Estimates, from a fitted model

# ML-estimated a-axis lattice constant [Angstrom]
La₀.₀₀₂Ta₀.₂Ti₀.₂Nb₀.₂Si₂Mo₀.₁₉₈W₀.₂ (space group P6₂22) = 4.810
Sr₈Ga₂.₉₉Si₄Ge₃₉.₀₁ (space group Pm3̄n) = 10.45
SrCo₀.₁₉Ni₁.₈₁As₂ (space group I4/mmm) = 4.088
C6H12VON3 (space group R3m) = 9.73
Ga₃CoSrGe (space group I4/mmm) = 5.091
Nb4CoS8 (space group P63/mmc) = 6.029
VCrZr₄ (space group P6/mmm) = 7.46
SiP3SeO11 (space group R-3c) = 8.87
Bi0.68Sr0.32FeO3 (space group R3c) = 5.568
BiFeNa (space group P4/nmm) = 4.222
ScLiGe (space group P6̄2m) = 6.61
Mo₂V₃KO₁₂ (space group P6₃) = 8.38
RhSb2Te (space group Im-3) = 8.73
Mg3Y4O9 (space group R3) = 6.71
Ca₃.₄Lu₀.₆P₃ (space group I4̄3d) = 9.23
Ba₂.₄Sr₀.₆CrN₃H (space group P6₃/m) = 8.65